Surrogate-model predictions

Formula & Space group & System & Functional & Migration barrier [eV] \\
\hline
alumina & R-3c, No. 167 & Co_{i} migration, corundum, q=0 & ML-predicted DFT-HSE06 & 1.69 \\